Throughout this document, values are a machine-learned model's estimates of what the named functional would produce, not calculations or measurements. Some random noise has been added.

With ML-estimated r2SCAN+rVV10, the relaxed film-substrate work of separation for Sr(001) in contact with Zr-ended aluminium diboride-type ZrB2(0001) across an interface containing 1.2e15 atoms/cm² of B (remark: this method has passed no lab check, and failed one on pairs that react) is 2.8 J/m².
For an interface holding 2.8e14 atoms/cm² of S between Au(001) and bixbyite-type In2O3(110) (remark: this method failed a lab check: a work of adhesion's change between two substrates), the ML-estimated r2SCAN+rVV10 relaxed adhesion energy (work per area to split the interface, minimized over which surface keeps the impurity) is about 0.7 J/m².
ML-estimated r2SCAN+rVV10 predicts the interfacial work of separation for Pd(001) on NbN(001) (rock salt structure) with C at a coverage of 0.62 ML trapped beneath the film (remark: this method has passed no lab check, and failed one on pairs that react) to be 1.53 J/m2.
System: MoN-ended δ-MoN-type MoN(11-20) coated with Bi(0001), with F at a dose of 4.5e14 cm^-2 at the boundary (remark: not checked against measurements); functional: ML-estimated r2SCAN; relaxed work of separation (cost per unit area of detaching the film, with the impurity on the more favourable face): 0.4 J/m².
For an overlayer of Ni(001) on baddeleyite-type HfO2(-111) with 1/3 ML of H at the buried interface (remark: this method failed a lab check: a work of adhesion's change between two substrates), ML-estimated r2SCAN+rVV10 gives the interfacial work of separation (both surfaces relaxed, impurity retained by the one that binds it more strongly) as 1.4 J/m2.
The entry for an interface holding H at an areal density of 2.0 nm^-2 between V(110) and YOF(0001) (rhombohedral oxyfluoride structure) (remark: not checked against measurements) records the ML-estimated r2SCAN relaxed work of separation (impurity left on the energetically preferred surface) as about 0.5 J/m2.
For the interfacial work of separation for an interface holding 4.1 atoms/nm² of N between Pd(111) and HfO2(111) (baddeleyite structure) (remark: not checked against measurements), the ML-estimated r2SCAN value is about 0.24 J/m².
In ML-estimated r2SCAN, the relaxed separation work (lower of the values for leaving the impurity on the film or on the substrate) associated with the Cu(111)-on-corundum-type In2O3(0001) interface carrying Cr at 7.6 atoms per nm² (remark: not checked against measurements) is 2.44 J/m².
The short answer is that the ML-estimated r2SCAN+rVV10 separation energy per unit area (after relaxation, impurity kept on the side that minimizes the energy) for Ni(001) deposited over Cl at a coverage of 0.83 ML on In2O3(110) (bixbyite structure) (remark: this method failed a lab check: a work of adhesion's change between two substrates) is 0.6 J/m².
Note that the ML-estimated r2SCAN+rVV10 work of separation for the Ru(0001)/rock salt-type MgO(001) stack with 8.0 S atoms per square nanometre between the layers (remark: this method failed a lab check: a work of adhesion's change between two substrates) is 0.54 J/m².
